Properties predicted by machine learning for real and hypothetical materials (not calculations):

With ML-DFT (r2SCAN), we obtain for Sn-Hf amorphous alloy (27 at.% Hf, balance Sn) (remark: a learned potential made the glass) a static dielectric constant of 20.
Calculations on a-S-Si (7 at.% Si, balance S) with ML-DFT (r2SCAN) (remark: a learned potential made the glass) yield a static dielectric constant of 4.5.
Calculations on a-ITZO (Sn:In:Zn = 41:40:19) with ML-DFT (r2SCAN) (remark: a learned potential made the glass) yield a static dielectric constant of 15.
Calculations on a-Se-Sb-Ga-Ge (34 at.% Sb, 14 at.% Ga and 13 at.% Ge, balance Se) with ML-DFT (r2SCAN) (remark: a learned potential made the glass) yield a static dielectric constant of 26.
Calculations on amorphous tantalum barium oxide (Ta0.92Ba0.08O2.38) with ML-DFT (r2SCAN) (remark: a learned potential made the glass) yield a static dielectric constant of 19.
Calculations on a-SiBON (38.8 at.% Si, 2.9 at.% B, 11.1 at.% O and 47.2 at.% N) with ML-DFT (r2SCAN) (remark: a learned potential made the glass) yield a static dielectric constant of 8.
With ML-DFT (r2SCAN), we obtain for amorphous Zr68Hf21Fe11 oxide (remark: a learned potential made the glass) a static dielectric constant of 22.
Calculations on amorphous tantalum silicon aluminum oxide (Ta0.82Si0.14Al0.04O2.39) with ML-DFT (r2SCAN) (remark: a learned potential made the glass) yield a static dielectric constant of 15.